Surrogate-model predictions for materials that may not exist (not first-principles results):

Task: estimate the ML-r2SCAN result for Hf6OsTe2 (P-62m).
Answer: transport spin polarization 17 %

Q: What does ML-r2SCAN give for Sr6IrGa (Amm2)?
A: The ε″ (interband, 1.25 eV) is 16.9.